Learned estimates of DFT results for known or invented materials:

ZnO(10-10) with a Pd3Sn overlayer by ML-r2SCAN with HSE06 band edges (remark: this method failed a lab check) -> electron barrier 0.2 eV
Li2Y2Ag2Se3S3 in P-1, triclinic by ML-r2SCAN+rVV10 (remark: without LO-TO splitting) -> highest zone-center phonon 366 cm⁻¹
intermetallic Mg6AlZn2 in C2/m, monoclinic by ML-r²SCAN -> shear modulus 22 GPa
BaLa3Ac2Sb2Te4 in P4/mmm, tetragonal by ML-r2SCAN+rVV10 -> shear modulus 28 GPa
InSnTe3 in P-31m by ML-HSE06 -> estimated band gap 0.7 eV
LiAgS (lithium silver sulfide) in P1, triclinic, evaluated at temperature T = 300 K by ML-r²SCAN -> isotopically pure lattice thermal conductivity 0.9 W/(m K)
KCa3MnCrF12 in P312, trigonal by ML-r2SCAN+U and HSE06 -> static dielectric constant 6.5
intermetallic PtAg2Ga8 in C2/m, monoclinic by ML-r²SCAN -> plasma frequency 5.4 eV
Mg2RhHfTaO8 (100) surface in C2, monoclinic by ML-r²SCAN -> ionization energy 4.8 eV
Tm8Ga7MoO16 (thulium gallium molybdenum oxide) in C2/c, monoclinic by ML-r²SCAN -> bulk modulus 116 GPa
Ag2SnTe3 (silver tin telluride) in Fdd2, orthorhombic by ML-r2SCAN+rVV10 -> bulk modulus 41 GPa
In2AsP(001) with a Pt7Cu overlayer by ML-r2SCAN with HSE06 band edges (remark: this method failed a lab check) -> electron barrier 0.0 eV
Si(100) with a Pt5Ga3 overlayer, with segregated Ge by ML-r²SCAN -> interface energy 0.0 J/m²
a-Ge–Te–Se (18 at.% Ge, 18 at.% Te and 64 at.% Se) by an ML model of a learned potential -> density 4.4 g/cm³
MoO3(100) deposited on TlInSe2(100), coincidence cell 2 by ML-r2SCAN+rVV10 with HSE06 band edges -> valence offset (film less substrate) -2.9 eV
film of CuZn(110) on YAlO3(001) by ML-r2SCAN+rVV10 with HSE06 band edges -> electron barrier 3.5 eV